{"formula": "Er2Ta3GaRu3Rh6", "sg": "P4/mmm", "xc": "ML-DFT-r2SCAN", "cohesive energy with spin-orbit coupling [eV/atom]": 6.24}
{"formula": "Ni15 Pd1 Sb4", "sg": "P4/mmm", "xc": "ML-DFT-r2SCAN", "cohesive energy with spin-orbit coupling [eV/atom]": 4.18}
{"formula": "Ca2 O2 S3 Sb2", "sg": "P21/c", "xc": "ML-DFT-r2SCAN", "cohesive energy with spin-orbit coupling [eV/atom]": 4.30}
{"formula": "Cu1 Ir5 Zr6", "sg": "Immm", "xc": "ML-DFT-r2SCAN", "cohesive energy with spin-orbit coupling [eV/atom]": 6.53}
{"formula": "Zr2Co2Al", "sg": "Immm", "xc": "ML-DFT-r2SCAN", "cohesive energy with spin-orbit coupling [eV/atom]": 5.24}
{"formula": "Ti2Pd8Zn", "sg": "C2/m", "xc": "ML-DFT-r2SCAN", "cohesive energy with spin-orbit coupling [eV/atom]": 4.53}
{"formula": "Ga1 Mg2 Zn1", "sg": "Cmcm", "xc": "ML-DFT-r2SCAN", "cohesive energy with spin-orbit coupling [eV/atom]": 2.04}
{"formula": "Zr3ZnNi9Sn6Ir7", "sg": "R3m", "xc": "ML-DFT-r2SCAN", "cohesive energy with spin-orbit coupling [eV/atom]": 5.10}
{"formula": "AlSb3Te6", "sg": "P21/m", "xc": "ML-r2SCAN+rVV10", "cohesive energy with spin-orbit coupling [eV/atom]": 2.72}
{"formula": "InTaS4", "sg": "P1", "xc": "ML-r2SCAN+rVV10", "cohesive energy with spin-orbit coupling [eV/atom]": 4.65}
{"formula": "Ag3 Li2 Rh5 Sc3 Ti5 Y2", "sg": "R-3m", "xc": "ML-DFT-r2SCAN", "cohesive energy with spin-orbit coupling [eV/atom]": 4.62}
{"formula": "N2 Nb5 Zn1", "sg": "I4/mcm", "xc": "ML-DFT-r2SCAN", "cohesive energy with spin-orbit coupling [eV/atom]": 6.10}
{"formula": "RbTa2SbO8", "sg": "P21", "xc": "ML-DFT-r2SCAN", "cohesive energy with spin-orbit coupling [eV/atom]": 5.95}
{"formula": "Al2RhCo", "sg": "I4/mmm", "xc": "ML-DFT-r2SCAN", "cohesive energy with spin-orbit coupling [eV/atom]": 5.08}
{"formula": "In1 Sc2 Ta2", "sg": "I-4m2", "xc": "ML-DFT-r2SCAN", "cohesive energy with spin-orbit coupling [eV/atom]": 5.21}
{"formula": "Ag1 Ba1 Cu1 Si2", "sg": "R-3c", "xc": "ML-DFT-r2SCAN", "cohesive energy with spin-orbit coupling [eV/atom]": 3.85}
{"formula": "Au4 Ni1", "sg": "I4/m", "xc": "ML-DFT-r2SCAN", "cohesive energy with spin-orbit coupling [eV/atom]": 3.73}
{"formula": "Ni2 Pt1 Sn1", "sg": "P4/mmm", "xc": "ML-DFT-r2SCAN", "cohesive energy with spin-orbit coupling [eV/atom]": 4.57}
{"formula": "Cr20 Ir2 Ni3 Pd3 Rh2", "sg": "F-43m", "xc": "ML-DFT-r2SCAN", "cohesive energy with spin-orbit coupling [eV/atom]": 3.94}
{"formula": "Pt9 Sn1 Ta2", "sg": "P4/mmm", "xc": "ML-DFT-r2SCAN", "cohesive energy with spin-orbit coupling [eV/atom]": 5.97}
{"formula": "In2 Ir2 Mn1", "sg": "Immm", "xc": "ML-DFT-r2SCAN", "cohesive energy with spin-orbit coupling [eV/atom]": 4.34}
{"formula": "Ir4 N6 Pd5 Rh10 Ti13", "sg": "R-3m", "xc": "ML-DFT-r2SCAN", "cohesive energy with spin-orbit coupling [eV/atom]": 5.92}
{"formula": "Er3 Mg7 Pt4", "sg": "P-31m", "xc": "ML-DFT-r2SCAN", "cohesive energy with spin-orbit coupling [eV/atom]": 3.99}
{"formula": "Ac1 Al1 Na2 O4", "sg": "P-1", "xc": "ML-DFT-r2SCAN", "cohesive energy with spin-orbit coupling [eV/atom]": 5.35}